Learned estimates of DFT results for possibly hypothetical materials

an ML model of a dielectric-dependent hybrid+SOC run on junction between β-Al0.5Ga1.5O3 and β-Al0.25In0.25Ga1.5O3, strained to β-Al0.5Ga1.5O3 (001) (remark: this method failed a lab check) finished: electron barrier from the first layer into the second = -0.42 eV